# Learned estimates of DFT results for real and hypothetical materials

Hf7Sn3O20 (Cmmm, no. 65)
functional: ML-r2SCAN
effective mass (holes): 1.91 m0

Mg3Rh2H12 (R3m, no. 160)
functional: ML-r2SCAN
effective mass (holes): 1.66 m0

Sr3Sm2Gd4S12 (Cm, no. 8)
functional: ML-r2SCAN
effective mass (holes): 1.14 m0

AcNbON2 (P4mm, no. 99)
functional: ML-r2SCAN
effective mass (holes): 0.81 m0

TlNiGaF6 (P312, no. 149)
functional: ML-r2SCAN
effective mass (holes): 2.12 m0

Li2Ca2As6O18·8H2O (P-1, no. 2)
functional: ML-r2SCAN
effective mass (holes): 18.9 m0

Na7US6 (R3)
functional: ML-r2SCAN
effective mass (holes): 20.8 m0

CuAgOBr (Pbam, no. 55)
functional: ML-r2SCAN
effective mass (holes): 1.64 m0

Ra2HfSc2GaCuO9 (P-1, no. 2)
functional: ML-r2SCAN+U
effective mass (holes): 5.6 m0

Pb3Si2O9F2 (C2/c)
functional: ML-r2SCAN+rVV10, averaged at 300 K
average effective mass of holes: 4.4 m0

Ba4H4ICl3 (P4mm, no. 99)
functional: ML-r2SCAN+rVV10
effective mass (holes): 1.85 m0

K2ZnF6 (P-3m1, no. 164)
functional: ML-r2SCAN
effective mass (holes): 8.0 m0

C11H10AgN3O3 (P2/c, no. 13)
functional: ML-r2SCAN+rVV10
effective mass (holes): 6.7 m0

Tl2GeSb2S6 (P-3m1, no. 164)
functional: ML-HSE06 with spin-orbit coupling where it matters, averaged at 300 K
average hole effective mass (HSE06): 0.52 m0

Cs2CuNi3B4F22 (Fm-3m, no. 225)
functional: ML-r2SCAN+U
effective mass (holes): 19.5 m0

MgZrN2 (Pnma)
functional: ML-r2SCAN
effective mass (holes): 0.75 m0

TaSbO5 (I-43m, no. 217)
functional: ML-r2SCAN
effective mass (holes): 3.4 m0

Be3CrN4 (Pmn2_1, no. 31)
functional: ML-r2SCAN
effective mass (holes): 1.33 m0

Y5O4F7 (C2)
functional: ML-r2SCAN
effective mass (holes): 3.3 m0

Rb2PuCl6 (P-1, no. 2)
functional: ML-r2SCAN+rVV10
effective mass (holes): 6.8 m0

Be37Si5P26 (C222, no. 21)
functional: ML-r2SCAN
effective mass (holes): 0.53 m0

FrLiBrCl (Cmcm, no. 63)
functional: ML-r2SCAN+rVV10
effective mass (holes): 2.28 m0

K2Sr2H10C12O5 (C2/m, no. 12)
functional: ML-r2SCAN+rVV10
effective mass (holes): 3.6 m0

TiW3O8 (Ia-3, no. 206)
functional: ML-r2SCAN
effective mass (holes): 4.4 m0

gallium phosphate (GaPO4) (Pnma, no. 62)
functional: ML-r2SCAN+rVV10, averaged at 300 K
average effective mass of holes: 2.86 m0

Sr2Ta3CrCuO12 (P6_3/mmc, no. 194)
functional: ML-r2SCAN+U
effective mass (holes): 9.7 m0

Tb2ZnS4 (Pnma)
functional: ML-r2SCAN
effective mass (holes): 0.91 m0

K2Li(PH2)3 (P42/m)
functional: ML-r2SCAN
effective mass (holes): 1.86 m0

pyrochlore gadolinium ruthenate
functional: ML-r2SCAN+U
effective mass (holes): 2.21 m0

LiPaV3AsO9 (P1)
functional: ML-r2SCAN
effective mass (holes): 7.0 m0

MnVSnSb3P6O28 (Fdd2, no. 43)
functional: ML-r2SCAN+U
effective mass (holes): 26.5 m0

Y3InO4Br4 (Amm2, no. 38)
functional: ML-r2SCAN+rVV10
effective mass (holes): 1.74 m0